However they are worded, all statements below give machine-learned estimates of the named method's results, not calculations or measurements. Some random noise has been added.

The value we adopt for the estimated HSE06 association energy (energy released on pairing) for neutral defects of an interstitial Cu atom next to an interstitial F atom in Ge is 0.6 eV.
Method: estimated HSE06; property: complex binding energy for neutral defects (positive if bound); structure: the Ti<sub>i</sub>–O<sub>i</sub> center in CuAu-type In<sub>0.5</sub>Ga<sub>0.5</sub>As (ordered alloy); value: 1.7 eV.
The estimated HSE06 prediction for the E_bind for neutral pair from neutral constituents (> 0 is attractive) of the H_O–Co_i center in rhombohedral lanthanum aluminium oxide is 3.3 eV.
Next is Si-site Fe neighboring Si-site Zn in zinc-blende SiGe (alloy with ordered site occupancy), where estimated HSE06 puts the binding energy (positive if they attract) (between neutral defects) at about 0.5 eV.
For a system consisting of Cl at an interstitial site at the Y₃Si₅/Ge(110) interface (remark: an idealized interface), the estimated r2SCAN bulk-to-interface segregation energy is about -4.3 eV.
For the binding energy (positive if they attract) (between neutral defects) of Bi on O's site next to interstitial Zr in bixbyite In2O3 (Ia-3), estimated HSE06 yields 0.7 eV.
For reference, the estimated r2SCAN relaxed work of adhesion for TiN(001) on molybdenum disilicide-type MoSi₂(001) with an amount of Al equivalent to 1/3 ML between them (remark: not checked against measurements) is 0.95 J/m^2.
Question: For the first-neighbour pair formed by a single Ca atom replacing W and substitutional Cl on the Se site in single-layer WSe₂, what is the pair binding energy (energy of the isolated neutral defects minus that of the neutral pair) in estimated HSE06? Answer: 2.08 eV.
